Predictions of a model fitted to DFT for known or invented materials (not calculations)

- Au3Ge4Sr(113) slab (P4/mmm): ML-r²SCAN work function 4.1 eV
- GdSi3Zn(001) slab (I4mm): ML-r²SCAN work function 4.3 eV